Output of a DFT surrogate (not first-principles results)

With ML-r²SCAN+rVV10 with HSE06 band edges, we obtain for the O vacancy in tetragonal BiClO [P4/nmm, No. 129] (under the most favorable growth conditions for the defect) (remark: further charges may be stable) a defect formation enthalpy with the Fermi energy at midgap of -0.08 eV. Calculations on a S-on-Te antisite in trigonal MgSTeZn [P3m1, No. 156] (under the most favorable growth conditions for the defect) with ML-r²SCAN with HSE06 band edges (remark: further charges may be stable) yield a defect formation enthalpy with the Fermi energy at midgap of 0.09 eV.